Output of a DFT surrogate for materials that may not exist (not calculations)

ML-r²SCAN+rVV10 with HSE06 band edges run on monolayer WS2 on Cd(0001) (remark: this method failed a lab check) finished: n-type SBH = 0.32 eV
ML-r²SCAN+rVV10 with HSE06 band edges run on Sn(100)–1L BiOCl interface (remark: this method failed a lab check) finished: n-type SBH = -0.23 eV
ML-r²SCAN+rVV10 with HSE06 band edges run on monolayer antimonene on V(110) (remark: this method failed a lab check) finished: n-type SBH = 0.79 eV
ML-r²SCAN+rVV10 with HSE06 band edges run on monolayer BiOBr on Fe(110) (remark: this method failed a lab check) finished: n-type SBH = -0.56 eV
ML-r²SCAN+rVV10 with HSE06 band edges run on monolayer ZrSe2 on Cd(0001) (remark: this method failed a lab check) finished: n-type SBH = 0.21 eV
ML-r²SCAN+rVV10 with HSE06 band edges run on Mg(10-10)–1L WSSe (Se side down) interface (remark: this method failed a lab check) finished: n-type SBH = 0.60 eV
ML-r²SCAN+rVV10 with HSE06 band edges run on MoSi2(110)–1L WS2 interface (remark: this method failed a lab check) finished: n-type SBH = 0.47 eV
ML-r²SCAN+rVV10 with HSE06 band edges run on Re(10-10)–1L MoS2 interface (remark: this method failed a lab check) finished: n-type SBH = 0.74 eV